Estimated by a model fitted to DFT

## TaC, Hf_Ta-V_Ta pair, rock-salt
ML-estimated r2SCAN results
rate-limiting migration barrier: 4.9 eV

## 4H-SiC, interstitial Cr and Sn on the C sublattice side by side
estimated HSE06 results
binding energy (attraction positive) for Sn_C(0) + Cr_i(-1) → Sn_C–Cr_i(-1): 0.37 eV